| formula | space group | method | reflectance (λ = 633 nm) [%] |
|---|---|---|---|
| Ca2InSiSn | #123 | ML-r²SCAN | 68 |
| Pt5Pd3Co2V4 | #4 | ML-r²SCAN | 64 |
| Ga9Cu2Ba3 | #71 | ML-r²SCAN | 59 |
| GaAu4La2Si3 | #65 | ML-r²SCAN | 50 |